Machine-learning estimates, not calculations

We ran ML-r2SCAN+rVV10 on a PrCd(111)/CuAl2(110) stack and found that its interface separation energy is 2.25 J/m^2.
When a ScGe2(021)/Co2FeAl(110) stack is calculated with ML-r2SCAN+rVV10, the interface separation energy is 2.95 J/m^2.
We ran ML-r2SCAN+rVV10 on Pnma GdScO3(001) on R-3m Ba3Nb2O8(01-12) and found that its interface separation energy is 1.55 J/m^2.
When a CoGa(110)/Ba3As14(010) stack is calculated with ML-r2SCAN+rVV10 (remark: this method failed a lab check: work of separation), the interface separation energy is 1.34 J/m^2.